ML-DFT-r2SCAN gives Zr₂NiPt₂Cu [Ibam, No. 72] an interband imaginary permittivity ε″ at 5 eV of 10.1.

ML-DFT-r2SCAN gives Y₃Er₂Ni₂₁Ge₇P₃ [Amm2, No. 38] an interband imaginary permittivity ε″ at 5 eV of 8.03.

ML-DFT-r2SCAN gives RhNiTe [P4/nmm, No. 129] an interband imaginary permittivity ε″ at 5 eV of 6.70.

ML-r²SCAN+rVV10 predicts that Y6ScSe8 [Fm-3m] has an interband imaginary permittivity ε″ at 5 eV of 7.14.

ML-DFT-r2SCAN predicts that Ti₆RuFe₅ [Cmmm, No. 65] has an interband imaginary permittivity ε″ at 5 eV of 12.0.

ML-DFT-r2SCAN gives AlNi₂Ga₂ [I4/mmm, No. 139] an interband imaginary permittivity ε″ at 5 eV of 10.1.

ML-DFT-r2SCAN gives Mg₂Pt₃Al₅ [Cmc2₁, No. 36] an interband imaginary permittivity ε″ at 5 eV of 6.28.

ML-DFT-r2SCAN gives Ir₄Zn₈B [I4₁/acd, No. 142] an interband imaginary permittivity ε″ at 5 eV of 10.2.

ML-DFT-r2SCAN predicts that Ni₅Sb₂Pd₉Pt₂ [P4/mmm, No. 123] has an interband imaginary permittivity ε″ at 5 eV of 5.96.

ML-DFT-r2SCAN gives Mg₄Au₃Sn [P3m1, No. 156] an interband imaginary permittivity ε″ at 5 eV of 3.51.

ML-DFT-r2SCAN predicts that YNiSi [Pnma, No. 62] has an interband imaginary permittivity ε″ at 5 eV of 8.9.

ML-DFT-r2SCAN predicts that Ca₃Cu₂Si₄ [C2/m, No. 12] has an interband imaginary permittivity ε″ at 5 eV of 7.25.

ML-DFT-r2SCAN predicts that Ca₃Sn₂Ga₇ [R3̄m, No. 166] has an interband imaginary permittivity ε″ at 5 eV of 4.88.

ML-r²SCAN+rVV10 gives ULa₂N [P3̄m1, No. 164] an interband imaginary permittivity ε″ at 5 eV of 5.88.

ML-DFT-r2SCAN predicts that Y₂In₉ [Cm, No. 8] has an interband imaginary permittivity ε″ at 5 eV of 4.00.

ML-DFT-r2SCAN predicts that HfMn₃SbPt₆ [P2/m, No. 10] has an interband imaginary permittivity ε″ at 5 eV of 9.1.

ML-DFT-r2SCAN gives Sr₄YScZn₁₂ [P3m1, No. 156] an interband imaginary permittivity ε″ at 5 eV of 5.14.

ML-r²SCAN+U gives Ag₃Mn₄F₁₂ [Im3̄, No. 204] an interband imaginary permittivity ε″ at 5 eV of 0.805.

ML-DFT-r2SCAN predicts that Ca8Zn2Co [C2/m] has an interband imaginary permittivity ε″ at 5 eV of 2.61.

ML-DFT-r2SCAN predicts that LaNi₂Ge [Cmcm, No. 63] has an interband imaginary permittivity ε″ at 5 eV of 7.46.

ML-DFT-r2SCAN gives FePt₆Pd [P6̄m2, No. 187] an interband imaginary permittivity ε″ at 5 eV of 5.59.

ML-DFT-r2SCAN gives Mg₇Sc₃TlNi₇Ge₇ [I4/mmm, No. 139] an interband imaginary permittivity ε″ at 5 eV of 8.8.

ML-DFT-r2SCAN predicts that La5Y2MnAg18 [R-3m] has an interband imaginary permittivity ε″ at 5 eV of 5.79.

ML-DFT-r2SCAN predicts that Al₇FePd₂₄Au₃ [P6̄m2, No. 187] has an interband imaginary permittivity ε″ at 5 eV of 5.59.

ML-DFT-r2SCAN gives Sr2CaZrTaMo5 [Pm] an interband imaginary permittivity ε″ at 5 eV of 6.92.

ML-DFT-r2SCAN gives CaPt₂Zn₂ [I4/mmm, No. 139] an interband imaginary permittivity ε″ at 5 eV of 4.98.

ML-DFT-r2SCAN gives Ca₂CoGa₂ [Immm, No. 71] an interband imaginary permittivity ε″ at 5 eV of 5.35.

ML-DFT-r2SCAN predicts that CaScRh₆ [C2/m, No. 12] has an interband imaginary permittivity ε″ at 5 eV of 7.06.

ML-DFT-r2SCAN predicts that HfFeC2 [P4/nmm] has an interband imaginary permittivity ε″ at 5 eV of 9.2.

ML-DFT-r2SCAN predicts that ErAgSn [P6₃mc, No. 186] has an interband imaginary permittivity ε″ at 5 eV of 8.11.

ML-DFT-r2SCAN gives CaPt₂Al [Pnma, No. 62] an interband imaginary permittivity ε″ at 5 eV of 5.01.

ML-DFT-r2SCAN gives ScZr2Zn [I4/mmm] an interband imaginary permittivity ε″ at 5 eV of 6.54.